Machine-learning estimates for materials that may not exist.

Crystal, Space group, Theory, Remark, Result
monolayer HfS2/Td-WTe2 interface, -, ML-r²SCAN+rVV10 with HSE06 band edges, this method failed a lab check, electron barrier 0.24 eV
KCaYCl6, "P-31c, no. 163", ML-r²SCAN+rVV10, -, mean electron effective mass 7.1 m_e